crystal  symmetry  system  method  remark  result
amorphous Sb–Se–S (18 at.% Sb, 32 at.% Se and 50 at.% S)  -  -  ML-r²SCAN with HSE06's shift  a learned potential made the glass; this method failed a lab check  predicted Tauc-plot optical bandgap 1.51 eV
cubic Ba4Pa3VO12  Im-3m, #229  -  ML-r2SCAN  -  Drude plasma frequency 0.80 eV
monoclinic BaAgScSe3  P21/m, #11  substitutional manganese impurity at the scandium site (MnSc)  ML-HSE06  further charges may be stable  trap level E_t − E_v (0/-) 0.03 eV
rhombohedral lead pyrotantalate (Pb2Ta2O7)  R-3m, #166  -  ML-r²SCAN+rVV10  -  mean κ_lat at room temperature with no phonon–isotope scattering (r2SCAN phonon BTE) 1.75 W/m-K